ML-r2SCAN+rVV10 with HSE06 band edges gives single-layer platinum ditelluride/platinum(110) (remark: this method failed a lab check) a Schottky barrier height for electrons of 1.02 eV.

ML-DFT-r2SCAN predicts that amorphous W0.86Ge0.14Ox (remark: a learned potential made the glass) has a static relative permittivity ε_r of 10.6.

ML-r2SCAN+rVV10 predicts that the (001) surface of SrCoSi [P4/nmm] has a surface formation energy of 0.41 J m⁻².

ML-DFT-r2SCAN predicts that amorphous Se0.67C0.33 (remark: a learned potential made the glass) has a static relative permittivity ε_r of 6.81.

ML-DFT-r2SCAN gives La3AgZn8 [R-3m] a plasma energy ħω_p of 3.50 eV.

ML-r2SCAN+D3 gives amorphous Te0.37S0.32Ge0.18Si0.13 (remark: a learned potential made the glass) a predicted band gap excluding tail states of 1.37 eV.

ML-r2SCAN+rVV10 gives Zr6FeCoSBr15 [Pmmn] a bulk modulus of 24.3 GPa.

ML-r2SCAN+rVV10 gives the (10-10) surface of scandium disilicide [P6/mmm] a WF of 4.66 eV.

an ML model of a dielectric-dependent hybrid + SOC predicts that the K0.5Na0.5TaO3/SrSn0.75Ti0.25O3 heterojunction (substrate: SrHfO3(001)) (remark: this method failed a lab check) has a CBO (second layer relative to the first layer) of 0.88 eV.

ML-DFT-r2SCAN gives SiO2/HfO2 (amorphous, oxide dipole layer with La/Pm = 50/50) (remark: a learned potential made the glass; this method failed a lab check; the HfO2 is largely crystalline) a shift in threshold voltage of -0.608 V.

ML-r2SCAN+rVV10 predicts that C8H12BrF3O3S [P2_1] has a m_e* of 6.3 mₑ.

ML-DFT-r2SCAN predicts that BiCdIO6 [P-3] has a hole effective mass m_p* of 1.41 mₑ.

ML-DFT-r2SCAN gives SnVSbO6 [P42nm] a shear modulus of 98 GPa.

ML-r2SCAN and r2SCAN+rVV10 predicts that BiSbSe3S [P1] has an ε_s of 36.1.

ML-DFT-r2SCAN predicts that a dilute Cu impurity in elemental manganese [I-43m] has an E_sol relative to the pure solute element of -0.11 eV.

ML-r2SCAN+rVV10 gives Ba4Rh3F17 [R-3] a bulk modulus of 64 GPa.

ML-r2SCAN+rVV10 gives amorphous Ta61Hf32Zn7 oxide (remark: a learned potential made the glass) a Young's modulus of elasticity of 108 GPa.

ML-HSE06 + SOC gives the AlGaAs (43.75% Al)/AlAsSb (81.25% Sb) heterojunction (substrate: Al0.375Ga0.625Sb(001)) (remark: this method failed a lab check) a CBO (second layer relative to the first layer) of 0.74 eV.

an ML model of the study of a defect (r2SCAN, against HSE06's band edges) predicts that As on Si's site in SiC [P63mc] (remark: further charges may be stable) has a defect formation energy at mid-gap under the most favorable growth conditions of 1.60 eV.

ML-r2SCAN+rVV10 with HSE06 band edges gives I4/mmm molybdenum disilicide (001) on I-4 magnesium gallium selenide (001) (remark: this method failed a lab check) a Schottky barrier height for electrons of 1.15 eV.

ML-r2SCAN+rVV10 gives Fr2PbCl6 [Fm-3m] a bulk modulus of 15.0 GPa.

ML-r2SCAN+rVV10 gives a neutral In vacancy (V(In)) in In2HfS3 [P2_1/m] (indium-rich environment) an E_f of 0.38 eV.

ML-DFT-r2SCAN gives RbScHf2Se2S4 [C2/m] a shear modulus of 17.3 GPa.

ML-DFT-r2SCAN gives amorphous Sn0.67Zn0.17Al0.13Ga0.03O1.75 (remark: a learned potential made the glass) a static relative permittivity ε_r of 13.9.

ML-r2SCAN+rVV10 gives Ga4TeSeS2Br2Cl2 [P-1] a m_e* of 0.49 mₑ.

ML-r2SCAN+rVV10 predicts that amorphous lanthanum silicon strontium oxynitride (La0.78Si0.15Sr0.07O0.661N0.586) (remark: a learned potential made the glass) has a mass per unit volume of 5.81 g/cm³.

ML-r2SCAN with hybrid band edges predicts that the Ga2AsP–a-Sc2Sn2O7 interface (remark: a learned potential made the glass; this method failed a lab check) has a CBO (insulator relative to the semiconductor) of -0.22 eV.

ML-r2SCAN+rVV10 with HSE06 band edges gives an I-42d silica(100)/Pna2_1 cadmium diphosphide (100) heterostructure a VBO (film relative to the substrate) of -3.73 eV.

ML-DFT-HSE06 gives Eu at the Cu position (Eu(Cu)) in Cu2AlBSe4 [I-4] (remark: further charges may be stable) an E(0/+1) - E_VBM of 2.34 eV.

ML-DFT-r2SCAN gives BaCaOS [R3m] an ε_s of 15.9.

ML-r2SCAN+rVV10 with HSE06 band edges predicts that monolayer PbI2 on PdBi2 (remark: this method failed a lab check) has a Schottky barrier height for electrons of -0.31 eV.

ML-DD-RSH-CAM predicts that vanadium at the Sc position in ScAl3N4 [Cm] (remark: further charges may be stable) has an E(0/+1) - E_VBM of 2.82 eV.